# Approximate values from a learned model for real and hypothetical materials

We ran ML-r²SCAN on amorphous HfSiO4 with a crystalline NbN overlayer (remark: a learned potential made the glass) and found that its unrelaxed Wad is 1.34 J m⁻².
When Mn3Al on amorphous SiO2 is calculated with ML-r²SCAN (remark: a learned potential made the glass), the unrelaxed Wad is 0.84 J m⁻².